Surrogate-model predictions

Formula, Functional, Remark, Work of separation [J/m²]
Ti(0001) on orthorhombic perovskite-type NaTaO3(001), estimated r2SCAN+rVV10, this method failed a lab check: a work of adhesion's change between two substrates, 2.64
Ce(001) on rhombohedral oxyfluoride-type YOF(0001), estimated r2SCAN+rVV10, this method failed a lab check: a work of adhesion's change between two substrates, 0.77
P63mc MoN(10-10) on I-4 ZnAl2Se4(001), estimated r2SCAN+rVV10, this method failed a lab check: work of separation, 0.97
Fd-3m TiW(100) [bcc (100)] on Pnna GeAsSe(001), estimated r2SCAN+rVV10, this method failed a lab check: work of separation, 2.92